# ML estimates (not calculations)

Within ML-r2SCAN, the (Pb_Nb + Nb_Pb) defect complex in lead niobium oxide Pb6NbO8 [Fm-3m] (charge: 0) is found to have an energy to exchange two nearby atoms of 1.89 eV.
Within ML-r²SCAN+rVV10 with HSE06 band edges, Ag(001) on Li2O(110) (antifluorite structure) is found to have an electron barrier of 3.79 eV.
silver selenate [P31m] was studied in ML-r2SCAN, where its static dielectric constant equals 9.2.
Within an ML model of a dielectric-dependent hybrid+SOC, β-Al0.75In0.25GaO3/β-Al1.25In0.5Ga0.25O3 on β-AlIn0.5Ga0.5O3(010) (remark: this method failed a lab check) is found to have an electron barrier from the first layer into the second of -0.08 eV.
Within an ML model of a dielectric-dependent hybrid+SOC, the lanthanum lutetium oxide/NaSb0.75Ta0.25O3 heterojunction grown on LaAl0.75In0.25O3(001) (remark: this method failed a lab check) is found to have an electron barrier from the first layer into the second of -3.27 eV.
Within ML-r2SCAN, Au3La on amorphous ZrO2 (remark: a learned potential made the glass; this method failed a lab check) is found to have an effective work function of 3.76 eV.
The (11-20) surface of MgTi2Mn3 intermetallic [R3m] was studied in ML-r2SCAN, where its surface energy equals 1.64 J/m².
amorphous Al25Ta10.7O64.3 was studied in ML-r2SCAN (remark: a learned potential made the glass), where its static dielectric constant equals 11.2.
Hf on the Pb site in lead hafnium fluoride Pb3HfF10 [Cmcm] was studied in ML-HSE06 (remark: further charges may be stable), where its transition level above valence band (0/-1) equals 5.46 eV.
MgPdTeO6 [P-31c] (at 300 K) was studied in ML-r2SCAN, where its isotopically pure lattice thermal conductivity equals 16.1 W/(m K).
Within ML-r²SCAN+rVV10, a film of t-ZrO2(101) on indium phosphide (100), fit 2 (remark: this method failed a lab check) is found to have a work of separation of 0.81 J/m².
ordered GaSb0.25As0.5P0.25 [R3m] was studied in ML-r²SCAN+rVV10, where its hole mass equals 0.296 m_e.
Within ML-r2SCAN, AlCu2Si2 [I4/mmm] is found to have a phonon-limited resistivity at 300 K of 9.1 μΩ cm.
Cmcm ZrSi(010) on P63/mmc CuScO2(11-20) was studied in ML-r²SCAN+rVV10 (remark: this method failed a lab check), where its work of separation equals 1.42 J/m².
Within ML-r2SCAN, Ba2Ir3Zn2 intermetallic [C2/m] is found to have a plasma frequency of 2.58 eV.
LaTiPO6 [P-31c] was studied in ML-r2SCAN, where its electron effective mass equals 3.0 electron masses.
La3Sc8Pd4Pt intermetallic [P-3m1] was studied in ML-r²SCAN, quasi-harmonic to first order, where its mean linear thermal expansion at 300 K by r2SCAN equals 11.0 10⁻⁶/K.
Within ML-r²SCAN+rVV10, a film of TiTc(100) on silver(111) (remark: this method failed a lab check) is found to have a work of separation of 2.98 J/m².
The (0 1 0) surface of TiAl2 intermetallic [Cmmm] was studied in ML-r2SCAN, where its work function equals 4.28 eV.
A neutral As vacancy in Bi7NbAs8S24 [P1] (As-rich) was studied in ML-r²SCAN+rVV10, where its formation energy equals 0.42 eV.
the niobium iron copper germanide Nb4FeCu2Ge4 [I-42m] was studied in ML-r2SCAN, where its predicted band gap equals 0.00 eV.
the In0.5Ga0.5As0.625P0.375/GaP0.4375As0.5625 heterojunction grown on InP(001) was studied in ML-HSE06+SOC (remark: this method failed a lab check), where its electron barrier from the first layer into the second equals 0.24 eV.
amorphous Si22.4Al10.3La2.8O64.5 was studied in an ML model of a learned potential, where its density equals 2.68 g/cm³.
Within ML-r2SCAN, Na2GeMoO6 [Immm] is found to have a static dielectric constant of 25.0.
Within ML-r2SCAN, crystalline tantalum nitride in contact with a-HfSiO4 (remark: a learned potential made the glass; this method failed a lab check) is found to have an effective work function of 4.97 eV.
a film of beryllium(0001) on calcium oxide (100) was studied in ML-r²SCAN+rVV10 (remark: this method failed a lab check), where its work of separation equals 0.80 J/m².
Within ML-r²SCAN+rVV10 with HSE06 band edges, P-3m1 BaMg2As2(0001) on Pnma CaSc2O4(100) is found to have a valence offset (film less substrate) of 2.76 eV.
Within ML-r2SCAN, the (1 1 0) surface of tungsten scandium boride W2ScB2 [P4/mbm] is found to have a work function of 3.76 eV.
amorphous (Ti0.83Hf0.17)O2 was studied in ML-r²SCAN+rVV10 (remark: a learned potential made the glass), where its formation energy equals -3.38 eV/atom.
Within ML-r²SCAN+rVV10 with HSE06 band edges, ML phosphorene on a molybdenum(111) electrode (remark: this method failed a lab check) is found to have an electron barrier of 0.85 eV.
Within ML-r2SCAN, crystalline V3WN4 in contact with a-ZrO2, interfacial oxygen 7 nm⁻² (remark: a learned potential made the glass) is found to have a unrelaxed work of separation of 3.76 J/m².
NaCdIn2(PO4)3 [C2/c] was studied in ML-HSE06, where its predicted band gap equals 5.06 eV.